ML-r2SCAN meta-GGA predicts that amorphous Hf0.8La0.11Pb0.09O1.86 (remark: a learned potential made the glass) has a static dielectric constant of 20.4.
ML-r2SCAN meta-GGA gives amorphous Si0.72La0.28O1.86 (remark: a learned potential made the glass) a static dielectric constant of 8.8.
ML-r2SCAN meta-GGA gives amorphous silicon aluminum yttrium oxynitride (Al/(Si+Al+Y) = 0.34, Y/(Si+Al+Y) = 0.18, N/(N+O) = 0.5) (remark: a learned potential made the glass) a static dielectric constant of 10.5.
ML-r2SCAN meta-GGA gives amorphous La0.51Ti0.3Al0.19O1.65 (remark: a learned potential made the glass) a static dielectric constant of 21.3.
ML-r2SCAN meta-GGA predicts that amorphous Se0.91Ta0.09 (remark: a learned potential made the glass) has a static dielectric constant of 9.9.
ML-r2SCAN meta-GGA gives amorphous La0.58Bi0.42O1.5 (remark: a learned potential made the glass) a static dielectric constant of 22.9.
ML-r2SCAN meta-GGA predicts that amorphous yttrium indium oxynitride (In/(Y+In) = 0.5, N/(N+O) = 0.14) (remark: a learned potential made the glass) has a static dielectric constant of 18.7.
ML-r2SCAN meta-GGA predicts that amorphous Al42Zn36Ba22 oxide (remark: a learned potential made the glass) has a static dielectric constant of 11.0.